Estimated by a model fitted to DFT

Q: What does ML-predicted HSE06 give for the 1NN complex of interstitial N with a single Se atom replacing O in wurtzite BeO [P63mc] (remark: shallow levels aren't counted)?
A: The +3/+2 level relative to the VBM is 0.66 eV.

Q: What does estimated HSE06 give for a complex of a Fe atom occupying an Al site and Zr replacing an Al atom in α-Al2O3 (remark: shallow levels aren't counted)?
A: The ε(+2/+1) referenced to the valence band edge is 0.74 eV.